an amorphous SiO2–HfO2 dielectric stack incorporating a layer of Yb–Ta–O with cation fractions of 75% Yb and 25% Ta was studied in ML-r2SCAN (remark: a learned potential made the glass; this method failed a lab check; the HfO2 is largely crystalline), where its shift in threshold voltage equals -0.17 V.